Estimates, from a fitted model

Each compound, then its ML-estimated thermal conductivity [W/mK]
Sr2.88Fe0.09Mn0.03Al2Si1.2Pb1.8O12: 2.4
AgZn2GaS4: 2.3
BeSiAs2: 63
Mo0.91Co0.09O2: 8
Ba2Na4BeS5: 1.1
CdI: 0.74
La4Si3Ag6Se3S12: 0.51
TiZn8Ru4 [I4/mmm, #139]: 16